Compound  Symmetry  System  Functional  Result
Ag2CdPuS4  I-4  (100) surface  an ML model of the study of adsorption in HSE06 (starting from r2SCAN+rVV10's structures)  adsorption energy E<sub>ads</sub> of CO calculated with the HSE06 hybrid functional -0.31 eV
Pt<sub>2</sub>Ta  Immm  (001) facet  ML-DFT-r2SCAN  adsorption energy E<sub>ads</sub> of O at the r2SCAN level -0.97 eV
thallous selenate  P2<sub>1</sub>2<sub>1</sub>2<sub>1</sub>  (011) facet  ML-RPBE  energy of adsorption of CO (GGA-RPBE) -0.11 eV
Ag<sub>5</sub>Hf<sub>2</sub>Pt<sub>4</sub>  P4/mmm  (102) facet  ML-RPBE  RPBE ΔE<sub>ads</sub>(*O) -0.82 eV
scandium monoselenide  P6<sub>3</sub>/mmc  (10-10) facet  ML-RPBE  RPBE ΔE<sub>ads</sub>(*H) -0.70 eV
BaAl2ZrO6  C2/c  (001) surface  ML-DFT-r2SCAN  ΔE<sub>ads</sub>(CO) at the r²SCAN level -0.31 eV
Ag<sub>3</sub>CuErPbPd  P3m1  (10-10) facet  ML-BEEF-vdW, on RPBE's structures  adsorption energy ΔE<sub>ads</sub> of OH calculated with the BEEF-vdW functional -1.34 eV
Hf2Nb2C3  C2/m  (31-1) surface  ML-RPBE  energy of adsorption of CH<sub>3</sub> (GGA-RPBE) 0.05 eV
BCa<sub>6</sub>N<sub>8</sub>  Fm-3m  (100) facet  ML-RPBE  RPBE ΔE<sub>ads</sub>(*H) -1.33 eV
NiAg  Pm-3m  (100) surface  ML-BEEF-vdW, on RPBE's structures  adsorption energy ΔE_H calculated with the BEEF-vdW functional -0.17 eV
AsMnNi  P-62m  (11-21) facet  ML-BEEF-vdW, on RPBE's structures  adsorption energy ΔE_O calculated with the BEEF-vdW functional -0.25 eV
MnN<sub>6</sub>Sc<sub>4</sub>Ta  C2/m  (132) facet  ML-RPBE  RPBE ΔE<sub>ads</sub>(*C) 3.34 eV
Co<sub>4</sub>HoIn  F-43m  (111) facet  ML-DFT-r2SCAN  adsorption energy E<sub>ads</sub> of F at the r2SCAN level -2.06 eV
Cu<sub>2</sub>Se<sub>3</sub>Zr  C2/m  (20-1) facet  an ML model of the study of adsorption in HSE06 (starting from r2SCAN's structures)  S adsorption energy (HSE06) 0.61 eV
YRhIn  P-62m  (11-21) surface  ML-RPBE  energy of adsorption of CO (GGA-RPBE) -1.52 eV
Hf<sub>5</sub>Y<sub>3</sub>  P4/mmm  (110) facet  an ML model of the study of adsorption in HSE06+D4 (starting from r2SCAN's structures)  E<sub>ads</sub>(H) from HSE06+D4 -1.27 eV